All results below come from a machine-learned surrogate that estimates what the named method would give; none is a calculation or measurement. Some random noise has been added.

The ML-estimated HSE06 number for the defect binding energy (pair and separate parts all uncharged, positive means bound) of the 1NN complex of interstitial Zr with the Cl_Ge substitutional defect in germanium is 2.5 eV.
In the case of SiGe containing substitutional Sr on the Ge site and Ca substituting for Si as nearest neighbours, the association energy (energy released on pairing, with all species neutral) from ML-estimated HSE06 is about 2.78 eV.
System: the In3V cluster in silicon after capturing a single O interstitial (remark: all defects neutral); functional: ML-estimated HSE06; incremental interstitial binding energy: about 2.2 eV.
In this work, the association energy (energy released on pairing, with all species neutral) for the In_Ge substitutional defect paired with an extra C atom between lattice sites at nearest-neighbour distance in Ge at the ML-estimated HSE06 level is 0.9 eV.
For the neutral-pair binding energy (positive when the pair is more stable than its separate neutral parts) for an extra B atom between lattice sites with an interstitial Zn atom as its nearest neighbour in Si, the ML-estimated HSE06 value is 1.9 eV.
For reference, the ML-estimated HSE06 sequential binding energy (energy with which the preformed neutral cluster holds one further neutral interstitial) for Ge containing an extra W atom between lattice sites attached to a vacant site bordered by two Al in substitutional positions is 2.8 eV.
Using ML-estimated HSE06, we find that the overall binding energy for a complex of one vacancy and three As and one Ga on adjoining lattice sites in silicon (remark: all defects neutral) is about 6.63 eV.
The defect-pair binding energy for Si (Fd-3m) containing Te occupying one Si site and Zn on a host lattice site as nearest neighbours (remark: all defects neutral), according to ML-estimated HSE06, is 2.5 eV.
Note that the ML-estimated HSE06 pair binding energy for Na on the Ge sublattice with P at a site normally held by Si as its nearest neighbour in SiGe, ordered as zinc blende (the real alloy is random) (remark: all defects neutral) is 1.8 eV.
With exchange and correlation described by ML-estimated HSE06, the sequential binding energy (energy with which the preformed neutral cluster holds one further neutral interstitial) for Si (Fd-3m) containing one F atom in an interstitial position attached to a vacant site bordered by four Te in substitutional positions is 1.0 eV.
For a system consisting of O at an interstitial site captured by a vacant Ge site in SiGe (F-43m), the ML-estimated HSE06 binding energy (separated minus paired, all defects neutral) is about 1.9 eV.
The interstitial trapping energy that ML-estimated HSE06 assigns to Si (Fd-3m) containing an interstitial Na atom attached to a dopant-vacancy complex of composition Zn3V (remark: all defects neutral) is 3.4 eV.
The binding energy that ML-estimated HSE06 assigns to Ge (Fd-3m) with Na substituting for Ge sitting right next to the H-on-Ge substitution (remark: all defects neutral) is about 2.1 eV.
For the pair dissociation energy (energy needed to split the neutral pair into isolated neutral defects) of the O_i defect with the S-on-Si substitution as its nearest neighbour in SiGe (F-43m), ML-estimated HSE06 yields 1.0 eV.
